Properties predicted by machine learning for materials that may not exist (not calculations):

KHf3Au2 (P6/mmm, hexagonal) | ML-DFT (r2SCAN) | room-temperature resistivity: 56 μΩ·cm
amorphous W–Zr–Nb–O (12.5 at.% W, 10.8 at.% Zr, 5.1 at.% Nb and 71.7 at.% O) | ML-DFT (r2SCAN) (remark: a learned potential made the glass) | static relative permittivity εr: 14
amorphous Hf–Si–Pb–O (22.5 at.% Hf, 9.2 at.% Si, 2.4 at.% Pb and 65.9 at.% O) | ML-r2SCAN+rVV10 (remark: a learned potential made the glass) | formation energy: -3.4 eV atom⁻¹
Ba3In6S8O4 (P63, hexagonal) | ML-r2SCANh | electronic part of the relative permittivity (εel): 4.6
Ca15Mg7Al23Co7Rh16 (P4/mmm) | ML-DFT (r2SCAN) | estimated bandgap: 0.0 eV
ZrY2O2 (I4/mmm, tetragonal) | ML-r2SCAN+rVV10 | shear modulus μ: 58 GPa
In2MgRhO6 (P21/c, monoclinic) | ML-PBEsol+U (remark: without LO-TO splitting) | highest phonon wavenumber at q = 0 (without LO–TO splitting): 662 cm^-1
Ba2SrTe3 (Immm, orthorhombic), (100) facet | ML-RPBE | DFT-RPBE adsorption energy E_ads of H: 1.6 eV
MnCo4Si (Cmmm, orthorhombic) | ML-DFT (r2SCAN) | estimated bandgap: 0.0 eV
LaSmCr2O8 (I-4m2, tetragonal) | ML-hybrid DFT (HSE06) (remark: 4f levels left out) | estimated bandgap: 2.1 eV
P6/mmm YbSi2(11-21) on Pbca HfO2(001) | ML-r2SCAN+rVV10 with HSE06 band edges (remark: this method failed a lab check) | electron injection barrier: 1.3 eV
interface of β-Al1.5In0.25Ga0.25O3 with β-Al1.25In0.5Ga0.25O3 grown on β-Ga2O3(001) | an ML model of a dielectric-dependent hybrid + spin-orbit coupling (remark: this method failed a lab check) | CBM of β-Al1.25In0.5Ga0.25O3 relative to β-Al1.5In0.25Ga0.25O3: -0.4 eV
amorphous Ga–Sr–Y–O (20 at.% Ga, 17.9 at.% Sr, 5.7 at.% Y and 56.4 at.% O) | ML-r2SCAN+rVV10 (remark: a learned potential made the glass) | formation energy: -2.7 eV atom⁻¹
Sr2Nb2O7(010) (Cmc21)/GeS(001) (Pnma) stack | ML-r2SCAN+rVV10 (remark: this method failed a lab check) | ideal work of separation (W_sep): 0.4 J/m²
Cs3VS4 (Pnma, orthorhombic), V/S site exchange, charge: 0 | ML-r2SCAN+rVV10 | energy cost of swapping two nearby atoms: 5.5 eV
MnC2O4·2H2O (C2/c) | ML-DFT (r2SCAN) | shear modulus μ: 14 GPa